Machine-learning estimates for possibly hypothetical materials (not first-principles results):

Calculations on amorphous HfO2 covered by Zr3Rh with ML-r2SCAN meta-GGA (remark: a learned potential made the glass) yield an unrelaxed work of separation of 3.5 J/m².